These calculated values have been blurred a little, so none is exact

{"formula": "alpha-Al2O3", "sg": "R-3c", "case": "interstitial Cu", "xc": "approximate HSE06", "triple donor level (+3/+2) above Ev [eV]": 0.76}
{"formula": "rutile SnO2", "sg": "No. 136", "case": "Sn-site Mg", "xc": "approximate HSE06", "acceptor level (0/−1) above Ev [eV]": 0.73}